# Predictions of a model fitted to DFT for known or invented materials

[ML-HSE06 hybrid DFT] tetragonal K2CdZr(C2O4)4·8H2O (I-4): predicted VBM–CBM gap = 4.9 eV
[ML-r2SCAN meta-GGA] tetragonal Pd3Cu(103) slab (I4/mmm): surface energy γ = 1.7 J/m²
[ML-r2SCAN meta-GGA] tetragonal Ca7CdPd2O10 (P-4): ε∞ (r2SCAN) = 4.8
[ML-r2SCAN meta-GGA] monoclinic K3Mg2US6 (C2/m), neutral sulfur vacancy, S-rich: energy of formation = 3.6 eV